hexagonal Y<sub>3</sub>Co<sub>9</sub>Sn<sub>3</sub>As<sub>2</sub> (P-62m) | ML-r2SCAN | density of states at the Fermi energy including spin-orbit interaction: 0.45 per eV per atom